* Nd<sub>3</sub>NaGe<sub>4</sub>O<sub>13</sub> (P-1): ML-DFT-r2SCAN splitting of the top two valence bands 0.006 eV